Estimates, from a fitted model

# ML-estimated a-axis lattice constant [Å]; ML-estimated Debye temperature [K]; ML-estimated energy of formation [eV/atom]; ML-estimated hardness [HV]; ML-estimated coefficient of thermal conductivity [W/(m K)]
Sb(CuGe)6 [P6/mmm, #191]: 5.972, 312, -0.01, 617, 32.8
Nb2AlFe3 [P63/mmc, #194]: 4.831, 450, -0.27, 1330, 8.9
Rb2Ca2(CrO4)3 [P213, #198]: 8.51, 299, -2.28, 322, 1.92
B0.96C0.04N [F-43m, #216]: 4.692, 1565, -1.28, 4950, 175
CaS(BO3)2 [R-3]: 6.219, 503, -2.44, 561, 3.83
Co0.06Ni0.94Rh [Fm-3m, #225]: 4.381, 429, 0.00, 141, 70
Ho26Zn8Ge8.1As0.9 [P4/mbm, #127]: 8.68, 267, -0.68, 421, 1.25
AgBa2DySe4 [I-42m, #121]: 7.47, 205, -1.83, 188, 0.89
BaAs [Fm-3m, #225]: 9.23, 196, -1.21, 222, 1.51
Cu3AuSe2 [R-3c, #167]: 8.89, 178, -0.16, 126, 0.72
Ba0.89Rb0.0125Sr0.0375Sn0.06Fe2As2 [I4/mmm, #139]: 3.976, 288, -0.60, 361, 2.14
Al3Nb0.5Hf0.5 [Pm-3m]: 3.954, 550, -0.42, 444, 32.3
Zn1.02Cu0.412Si0.41Ag1.648Ge0.57Se4 [I-4, #82]: 6.233, 211, -0.42, 239, 0.488
Ca3NdRhO6 [R-3c]: 9.36, 463, -2.90, 836, 1.95
MnB2Te2Pt5 [P4/mbm, #127]: 7.01, 176, -0.34, 416, 7.9
BaLa3AlS7 [P63]: 10.17, 277, -2.28, 395, 0.90
Ti3Pt0.82Au0.18 [Pm-3n, #223]: 5.326, 345, -0.61, 781, 11.2
Cu0.04Ni0.05Pd0.95Te2 [P-3m1, #164]: 4.037, 209, -0.31, 189, 17.4
PGeS [P4/nmm, #129]: 5.221, 254, -0.30, 298, 6.8
Co0.9O0.1 [P63/mmc, #194]: 6.198, 423, -0.19, 380, 33.4
K2NaP [P63/mmc]: 5.285, 255, -0.43, 104, 1.56
TiReGe [P-62m]: 6.71, 390, -0.56, 1011, 7.5
Cl4CoCs [I-4c2, #120]: 7.96, 148, -1.43, 98, 0.85
ZnTe4Tl2Ge [I-42m, #121]: 8.38, 137, -0.32, 119, 0.54